# Learned estimates of DFT results (not calculations)

Task: estimate the ML-r2SCAN+rVV10 result for a neutral Zn vacancy in Pd2ZnBi2Sn (space group P63/mmc) (Zn-rich).
Answer: energy of formation 0.78 eV